Surrogate-model predictions

At the estimated r2SCAN+rVV10 level, the barium telluride (100)/silicon disulfide (010) interface shows a work of separation of 0.19 J/m².

At the estimated r2SCAN+rVV10 level, P4/nmm CuMnAs(001) on I-42d MgSiAs2(001) (remark: this method failed a lab check: work of separation) shows a work of separation of 2.03 J/m².

According to estimated r2SCAN+rVV10, the beryllium oxide (112̄0)/sodium iodide (100) interface has a work of separation of 0.29 J/m².

According to estimated r2SCAN+rVV10, the scandium diboride (0001)/lanthanum dihydride (111) interface has a work of separation of 3.55 J/m².

According to estimated r2SCAN+rVV10, the HfIr₃(111)/scandium monosilicide (001) interface has a work of separation of 4.1 J/m².

At the estimated r2SCAN+rVV10 level, the niobium tetratelluride (100)/tantalum(100) interface shows a work of separation of 2.92 J/m².

According to estimated r2SCAN+rVV10, the titanium(101̄1)/yttrium oxide (110) interface (remark: this method failed a lab check: work of separation) has a work of separation of 2.36 J/m².

According to estimated r2SCAN+rVV10, divanadium carbide (111) (ζ-Fe2N structure) with an AgMg(110) overlayer (remark: this method has passed no lab check, and failed one on pairs that react) has a work of separation of 2.35 J/m².

At the estimated r2SCAN+rVV10 level, the Zr₅Ge₃(101̄0)/Ti₅Se₄(100) interface shows a work of separation of 1.69 J/m².

At the estimated r2SCAN+rVV10 level, the ThNi₂(101̄0)/strontium metaniobate (011) interface (remark: this method failed a lab check: work of separation) shows a work of separation of 1.55 J/m².

According to estimated r2SCAN+rVV10, the ThRh₃(100)/δ-NbN(100) interface has a work of separation of 3.61 J/m².

According to estimated r2SCAN+rVV10, the distrontium silicide (100)/distrontium germanide (100) interface has a work of separation of 1.19 J/m².

According to estimated r2SCAN+rVV10, the ThRh₃(100)/tantalum arsenide (103) interface has a work of separation of 3.88 J/m².

At the estimated r2SCAN+rVV10 level, the PdCu₃(110)/titanium disilicide (010) (Cmcm) interface shows a work of separation of 3.96 J/m².

According to estimated r2SCAN+rVV10, the titanium disilicide (021) (Cmcm)/platinum monogermanide (001) interface has a work of separation of 2.23 J/m².

According to estimated r2SCAN+rVV10, pentatungsten trisilicide (101) (W5Si3 structure) with a zinc(0001) overlayer (remark: this method has passed no lab check, and failed one on pairs that react) has a work of separation of 2.65 J/m².

According to estimated r2SCAN+rVV10, the rhenium(101̄0)/Ta₃AlC₂(0001) interface has a work of separation of 6.01 J/m².

At the estimated r2SCAN+rVV10 level, the lead(100)/ditungsten carbide (111) interface shows a work of separation of 2.32 J/m².

At the estimated r2SCAN+rVV10 level, the yttrium monoselenide (100)/Pt₃Si(111̄) interface shows a work of separation of 2.63 J/m².

According to estimated r2SCAN+rVV10, the hafnium germanate (112)/cubic zirconia(111) interface has a work of separation of 2.99 J/m².

At the estimated r2SCAN+rVV10 level, the titanium nitride (100)/diiron boride (211) interface shows a work of separation of 2.3 J/m².

At the estimated r2SCAN+rVV10 level, the pentatungsten trisilicide (101)/titanium aluminide (101) interface shows a work of separation of 4.2 J/m².

At the estimated r2SCAN+rVV10 level, P63/mmc PtSn(10-10) on Im-3m Cr(111) shows a work of separation of 3.32 J/m².

At the estimated r2SCAN+rVV10 level, R-3m RbLuSe2(0001) on P63mc MgTe(11-20) shows a work of separation of 0.23 J/m².